These calculated values have been blurred a little, so none is exact.

The table lists the approximate HSE metastable transition level below conduction band (0/-1) for the point defect P<sub>Ge</sub> in α-quartz germanium(IV) oxide (P3<sub>1</sub>21, #152) (remark: the host may rearrange around P_Ge(-1)) as about 1.37 eV.
Result for migration of the Cl interstitial in gallium monophosphide (q=-1), approximate HSE level, migration barrier (in all three dimensions): about 0.5 eV.
We consider the Sr<sub>Hf</sub>–W<sub>Hf</sub> complex in ordered Hf<sub>0.5</sub>Zr<sub>0.5</sub>O<sub>2</sub> (Pc, #7, ordered alloy) (remark: some electrons of Sr_Hf–W_Hf(-6) may be the host's own; Sr_Hf–W_Hf(-6) may not be converged; some electrons of W_Hf(-6) may be the host's own; W_Hf(-6) may not be converged; the host may rearrange around W_Hf(-6)), for which the approximate HSE binding energy (positive if they attract) (Fermi level at the conduction band's bottom) is -0.56 eV.
The approximate HSE result for the migration barrier (within the (0 0 1) plane) of migration of the In interstitial in bulk 2H-tungsten(IV) sulfide (q=+1) (remark: r2SCAN's barrier changed by -0.28 eV from the smaller supercell to the larger, so it may not be converged in the cell's size) is 1.35 eV.
Here the binding energy (positive if they attract) (Ca_Y(-1) + Ge_Y(-1) → Ca_Y–Ge_Y(-2)) for Ca on Y's site next to Ge on Y's site in cubic Y2O3 (Ia-3) is given by approximate PBE0 as -0.09 eV.
With the approximate r²SCAN functional, the segregation energy (from the interior of Al0.5Ga0.5As) for the Al<sub>0.5</sub>Ga<sub>0.5</sub>As/GaAs(001) heterojunction with an interfacial Se_As defect (0.78·10¹⁴ at./cm²) works out to 0.03 eV.
Approximate r²SCAN+rVV10 predicts the unrelaxed work of separation for monolayer WSe2 on Ca2N to be about 1.03 J/m².
For the Si<sub>Hf</sub>–Zr<sub>Hf</sub> complex in polar orthorhombic hafnium(IV) oxide (Pca2<sub>1</sub>, #29), approximate r²SCAN gives the transition level above valence band (0/-1) as about 4.04 eV.
